Q: What does ML-r²SCAN with HSE06 band edges give for an Au self-interstitial in Ra$_4$AgAuO$_6$ (No. 63) (in the growth that favours it most) (remark: further charges may be stable)?
A: The energy of defect formation with the Fermi level at the gap centre is 3.07 eV.

Q: What does ML-r²SCAN with HSE06 band edges give for Ba on Ru's site in Ba20Ru11IrO48 (Pm) (in the growth that favours it most) (remark: further charges may be stable)?
A: The energy of defect formation with the Fermi level at the gap centre is 4.10 eV.

Task: estimate the ML-r²SCAN with HSE06 band edges result for F on O's site in Ag2Ga2O3S (C2) (in the growth that favours it most) (remark: further charges may be stable).
Answer: energy of defect formation with the Fermi level at the gap centre 0.49 eV

Task: estimate the ML-r²SCAN with HSE06 band edges result for a Ta dopant on a Ti site in Sr$_6$TiO$_8$ (No. 225) (in the growth that favours it most) (remark: further charges may be stable).
Answer: energy of defect formation with the Fermi level at the gap centre -1.83 eV

Task: estimate the ML-r²SCAN with HSE06 band edges result for an O dopant on a N site in MgB$_9$N (No. 166) (in the growth that favours it most) (remark: further charges may be stable).
Answer: energy of defect formation with the Fermi level at the gap centre 0.21 eV

Q: What does ML-r²SCAN with HSE06 band edges give for Mg on Y's site in Y2Se3 (Fddd) (in the growth that favours it most) (remark: further charges may be stable)?
A: The energy of defect formation with the Fermi level at the gap centre is 0.56 eV.

Task: estimate the ML-r²SCAN with HSE06 band edges result for a Mn dopant on a Ba site in Ba$_4$Hf$_3$O$_{10}$ (No. 139) (in the growth that favours it most) (remark: further charges may be stable).
Answer: energy of defect formation with the Fermi level at the gap centre 1.69 eV

Task: estimate the ML model of the study of a defect (r²SCAN+rVV10, against HSE06's band edges) result for a H interstitial defect in ordered In$_{0.25}$Al$_{0.75}$Sb (No. 31) (remark: further charges may be stable).
Answer: ΔH$_f$ of the defect at E$_F$ = E$_{VBM}$ + E$_g$/2 in its most favorable growth limit 1.53 eV

Q: What does ML-r²SCAN with HSE06 band edges give for an O self-interstitial in Al$_2$WO$_6$ (No. 19) (in the growth that favours it most) (remark: further charges may be stable)?
A: The energy of defect formation with the Fermi level at the gap centre is 3.69 eV.

Task: estimate the ML model of the study of a defect (r²SCAN+rVV10, against HSE06's band edges) result for Si on Bi's site in Bi4Se3S3 (Pmc21) (remark: further charges may be stable).
Answer: ΔH$_f$ of the defect at E$_F$ = E$_{VBM}$ + E$_g$/2 in its most favorable growth limit 1.12 eV

Q: What does ML-r²SCAN with HSE06 band edges give for a vanadium dopant on a Zn site in ordered Mg$_{0.5}$Zn$_{0.5}$SiP$_2$ (No. 82) (in the growth that favours it most) (remark: further charges may be stable)?
A: The energy of defect formation with the Fermi level at the gap centre is 1.13 eV.

Task: estimate the ML model of the study of a defect (r²SCAN, against HSE06's band edges) result for a B interstitial defect in ordered Cd$_{0.5}$Zn$_{0.5}$GeP$_2$ (No. 82) (remark: further charges may be stable).
Answer: ΔH$_f$ of the defect at E$_F$ = E$_{VBM}$ + E$_g$/2 in its most favorable growth limit 3.77 eV

Q: What does ML-r²SCAN+rVV10 with HSE06 band edges give for a Se dopant on an As site in BaAs$_2$ (No. 7) (in the growth that favours it most) (remark: further charges may be stable)?
A: The energy of defect formation with the Fermi level at the gap centre is 1.63 eV.

Task: estimate the ML-r²SCAN with HSE06 band edges result for a vanadium self-interstitial in Ba$_2$VN$_3$ (No. 15) (in the growth that favours it most) (remark: further charges may be stable).
Answer: energy of defect formation with the Fermi level at the gap centre 1.95 eV

Q: What does ML-r²SCAN with HSE06 band edges give for Li on Ga's site in ZnGa3ON3 (P1) (in the growth that favours it most) (remark: further charges may be stable)?
A: The energy of defect formation with the Fermi level at the gap centre is 4.00 eV.

Q: What does an ML model of the study of a defect (r²SCAN, against HSE06's band edges) give for a vacant Ag site in orthorhombic Ag$_2$CdGeSe$_4$ (remark: further charges may be stable)?
A: The ΔH$_f$ of the defect at E$_F$ = E$_{VBM}$ + E$_g$/2 in its most favorable growth limit is 0.24 eV.